Neural-network predictions for real and hypothetical materials (not calculations):

We ran ML-r2SCAN meta-GGA on EuMn$_{2}$P$_{2}$Se$_{3}$ (Amm2) and found that its unscreened intraband plasma energy is 1.34 eV.